Ga2CrZrO6 (space group R3)
functional: ML-r²SCAN+U
hole mass: 5.9 m_0

RaSr3MoO7 (space group P-3m1)
functional: ML-DFT-r2SCAN
hole mass: 2.99 m_0

Na3Ba2IrO6 (space group C2/m)
functional: ML-DFT-r2SCAN
hole mass: 9.3 m_0

Sr4Al3Cu3Si8Te24 (space group I4mm, tetragonal)
functional: ML-r²SCAN+rVV10
hole mass: 1.86 m_0

KCaCdAgF6 (space group P6_3/mcm, hexagonal)
functional: ML-DFT-r2SCAN
hole mass: 15.6 m_0

Ba8CaNi7F32 (space group P1, triclinic)
functional: ML-r²SCAN+U
hole mass: 26.9 m_0

Cu2Se3O6 (space group P-1)
functional: ML-r²SCAN+rVV10
hole mass: 4.2 m_0

FePaHfO6 (space group P2_12_12, orthorhombic)
functional: ML-r²SCAN+U
hole mass: 3.24 m_0

K2ZnGe2O6 (space group C2221)
functional: ML-DFT-r2SCAN
hole mass: 5.2 m_0

BaMnV2O8 (space group P-3, trigonal)
functional: ML-r²SCAN+U
hole mass: 4.4 m_0

CuGeAsS (space group I2_12_12_1, orthorhombic), carriers: holes
functional: ML-HSE06 with spin-orbit coupling where it matters, averaged at 300 K, over all directions
HSE06 mean hole effective mass mh*: 0.43 m_0

Li5NBr2 (space group R-3m)
functional: ML-DFT-r2SCAN
hole mass: 3.23 m_0

NaHoW2O8 (space group P2/c, monoclinic)
functional: ML-DFT-r2SCAN
hole mass: 3.9 m_0

LaZrTa3O11 (space group C2, monoclinic)
functional: ML-DFT-r2SCAN
hole mass: 2.84 m_0

C7H7BF3KO (space group Pca2_1, orthorhombic)
functional: ML-r²SCAN+rVV10
hole mass: 8.5 m_0

NaP15 (space group P1)
functional: ML-r²SCAN+rVV10
hole mass: 1.92 m_0

Li6Cu6Sn3Te12Se8 (space group P-1)
functional: ML-HSE06 with spin-orbit coupling where it matters, averaged at 300 K, over all directions
HSE06 mean hole effective mass mh*: 0.74 m_0

FrCsS2 (space group Imm2, orthorhombic)
functional: ML-r²SCAN+rVV10
hole mass: 1.97 m_0

Cs2Te3Se7 (space group P2_13, cubic)
functional: ML-r²SCAN+rVV10
hole mass: 2.40 m_0

NbVP2S6 (space group C2, monoclinic)
functional: ML-DFT-r2SCAN
hole mass: 3.11 m_0

KTcCl2F6 (space group R-3c)
functional: ML-DFT-r2SCAN
hole mass: 13.5 m_0

BaLaNbO5 (space group Pna21)
functional: ML-DFT-r2SCAN
hole mass: 5.8 m_0

Cs11LiAl7Bi11 (space group P21/c)
functional: ML-r²SCAN+rVV10
hole mass: 2.55 m_0

CaTbCoO4 (space group Aem2, orthorhombic)
functional: ML-r²SCAN+U
hole mass: 5.6 m_0